Estimates, from a fitted model

For each compound: ML-estimated hardness [GPa]; ML-estimated formation enthalpy per atom [eV/atom]; ML-estimated volume per atom [Å³ per atom]
EuCeAgSe<sub>3</sub> | 1.7 -1.7 26.1
Ni5As4 | 4.5 -0.30 13.90
K2Ba3Zn2F12 | 1.8 -3.5 15.97
Lu4Cu12S13 | 2.6 -1.0 17.51
YCa7O12 | 5.9 -2.8 13.71
La(Ga2Rh)3 | 6.6 -0.68 16.70
Sr8Ge31.45Ga10.55Si4 | 4.5 -0.27 21.8
La<sub>4</sub>Ho<sub>3</sub>Ga<sub>5</sub>O<sub>18</sub> | 9 -3.2 13.88
Sc<sub>2</sub>NbNiPd<sub>2</sub> | 5.0 -0.60 16.71
LuInPd<sub>2</sub> | 2.9 -0.9 18.34
LaMgAs<sub>2</sub> | 3.4 -1.2 24.5
HfTiC<sub>3</sub>W | 26 -0.76 10.99
SiPd<sub>4</sub>N<sub>4</sub> | 10 -0.09 11.80
AuBaS<sub>3</sub>Y (space group P2<sub>1</sub>/m) | 2.4 -1.8 24.1
GdTaTe<sub>4</sub> | 1.6 -0.9 29.5
Ag<sub>0.1</sub>Au<sub>0.9</sub>O<sub>4</sub> | 2.6 0.06 14.39
Pb3B5 (space group P63/mcm) | 6.0 0.21 15.09
Ti<sub>0.99</sub>Bi<sub>0.01</sub>O<sub>2</sub> (space group I4<sub>1</sub>/amd) | 6.1 -3.2 11.35
AlZrY<sub>2</sub> | 2.5 -0.32 25.6
GeC | 24 0.12 11.92
BeAs<sub>4</sub>MoGe | 5.9 -0.21 19.42
CoNi<sub>7</sub>MoW<sub>2</sub> | 5.5 -0.08 11.97
HoNbZr | 1.9 -0.05 23.8
CuAsPtFe<sub>2</sub> (space group Cmc2<sub>1</sub>) | 3.6 -0.18 13.87
LaTi<sub>3</sub>Pt<sub>4</sub> | 5.6 -0.9 17.93
Cr<sub>0.99</sub>Pd<sub>0.01</sub> | 5.8 0.06 12.03
PtSb<sub>3</sub> | 4.7 -0.41 25.2
Co<sub>0.4</sub>Cu<sub>0.6</sub>Pt<sub>3</sub> | 2.4 -0.08 14.23
Si0.05B0.95 | 34 -0.06 7.82
Al<sub>2.9285</sub>Ni<sub>2.0495</sub>Fe<sub>0.0176</sub>V<sub>0.0044</sub> | 14 -0.58 13.54
SrIn<sub>2</sub>SnS<sub>6</sub> | 2.6 -1.0 23.6
ScNi<sub>12</sub> | 3.1 -0.17 11.62